ML estimates for real and hypothetical materials (not calculations).

Q: What does ML-HSE06 give for TiHg3Ru2F18 (space group #156)?
A: The electronic polarisability is 31.0 Å³ per formula unit.

Q: What does ML-HSE06 give for LaSbS4 (space group #11)?
A: The electronic polarisability is 23.7 Å³ per formula unit.

Q: What does ML-HSE06 give for C2H2FeO4 (space group P43212)?
A: The electronic polarisability is 8.6 Å³ per formula unit.

Task: estimate the ML-HSE06 result for Al(SO4)F (space group #15).
Answer: electronic polarisability 5.60 Å³ per formula unit

Q: What does ML-HSE06 give for La2Sn2O7 (space group #2)?
A: The electronic polarisability is 19.3 Å³ per formula unit.

Task: estimate the ML-HSE06 result for Sr2Mg3Ga2MoS6O5 (space group #2).
Answer: electronic polarisability 42.6 Å³ per formula unit

Q: What does ML-HSE06 give for Cd2ZnTe3 (space group #9)?
A: The electronic polarisability is 31.4 Å³ per formula unit.

Task: estimate the ML-r2SCAN+U and HSE06 result for Ta3B7O14 (space group #9).
Answer: electronic polarisability 29.8 Å³ per formula unit

Q: What does ML-HSE06 give for Sr7ZrSi6Se21 (space group #148)?
A: The electronic polarisability is 85 Å³ per formula unit.

Q: What does ML-HSE06 give for Rb4CaNi3F12 (space group #166)?
A: The electronic polarisability is 21.7 Å³ per formula unit.

Q: What does ML-HSE06 give for Te12Pb2Cl3O25 (space group #143)?
A: The electronic polarisability is 83 Å³ per formula unit.

Q: What does ML-r²SCAN give for FrMg(CO3)F (space group #189)?
A: The electronic polarisability is 8.9 Å³ per formula unit.